Read every value below as a machine-learned estimate of what the stated method would give, not as a calculation or measurement. Some random noise has been added.

Q: What is the surrogate r²SCAN+rVV10 relaxed film-substrate work of separation for N-ended ε-Fe2N-type ditantalum nitride (112̄1) coated with molybdenum(110), with sulfur impurities at 2.0e14 cm⁻² at the boundary (remark: this method has passed no lab check, and failed one on pairs that react)? A: 2.8 J m-2.
Based on surrogate HSE06 hybrid DFT, the association energy (energy released on pairing) for neutral pair from neutral constituents for Cl on N's site next to Co on B's site in BN (F-43m) is estimated at 1.2 eV.
For the Ru_i defect held at the Ga4V complex in diamond cubic Si (Fd-3m), we find the surrogate HSE06 hybrid DFT neutral-interstitial binding energy to be about 1.9 eV.
Evaluating the binding energy (positive if bound) for neutral defects for the Ru_Al-Al_i associate in rhombohedral lanthanum aluminum oxide with surrogate HSE06 hybrid DFT gives about 4.1 eV.
In surrogate r²SCAN+rVV10, the work of adhesion (energy per area to part the interface into relaxed surfaces, leaving the impurity where the energy is lower) associated with rock salt-type lithium fluoride (001) covered first with 3.5 atoms/nm² of boron and then with rhodium(111) (remark: this method failed a lab check: a work of adhesion's change between two substrates) is 0.4 J m-2.
Based on surrogate r²SCAN+rVV10, the impurity-modified work of separation for molybdenum(110) deposited over 0.22 ML of oxygen on Sr-ended orthorhombic perovskite-type strontium hafnate (101) (remark: this method failed a lab check: a work of adhesion's change between two substrates) is estimated at about 0.94 J m-2.
We report the surrogate r²SCAN+rVV10 relaxed separation work for an overlayer of potassium(110) on calcium hexaboride-type yttrium hexaboride (111) with 6.2 atoms/nm² of fluorine at the buried interface (remark: this method has passed no lab check, and failed one on pairs that react) as about 0.7 J m-2.
[surrogate HSE06 hybrid DFT] The pairing energy (> 0 is attractive) for neutral pair from neutral constituents for the complex formed by As on the Ge site and Ba on the Ge site (As_Ge–Ba_Ge) in zinc-blende Si0.5Ge0.5 (modeled as an ordered alloy) is 1.3 eV.
Based on surrogate HSE06 hybrid DFT, the binding energy (positive if they attract) (between neutral defects) for an O–Y defect pair (O_i–Y_Si) in zinc-blende SiGe (F-43m, ordered arrangement of the alloy atoms) is estimated at 0.8 eV.
Q: What is the surrogate HSE06 hybrid DFT association energy for neutral pair from neutral constituents (isolated defects minus complex) for the complex formed by S incorporated on the O sublattice and Sr incorporated on the Al sublattice in corundum (Al2O3)? A: 0.4 eV.
The surrogate r2SCAN meta-GGA value of the relaxed work of separation for the indium(101)-on-rock salt-type lithium fluoride (110) interface carrying 7.5e14 atoms/cm² of carbon (remark: not checked against measurements) is 0.3 J m-2.
As for aluminum on a host lattice site located at the silicon(001)/Ho₂Si₂O₇ boundary (remark: an idealized interface; a learned potential made the glass), the segregation energy per atom (most stable interface position minus a position inside the semiconductor) with surrogate r2SCAN meta-GGA comes out at about -0.54 eV.
Going by surrogate r2SCAN meta-GGA, the impurity-modified work of separation for wurtzite-type zinc oxide (101̄0) covered first with an amount of fluorine equivalent to 1/4 ML and then with silver(001) (remark: not checked against measurements) should be about 0.85 J m-2.
If surrogate r²SCAN+rVV10 is used for the tin(100)/antifluorite-type lithium oxide (111) junction incorporating 1.4e15 sulfur atoms per square centimetre (remark: this method failed a lab check: a work of adhesion's change between two substrates), the resulting work of adhesion (energy per area to part the interface into relaxed surfaces, leaving the impurity where the energy is lower) is 0.4 J m-2.
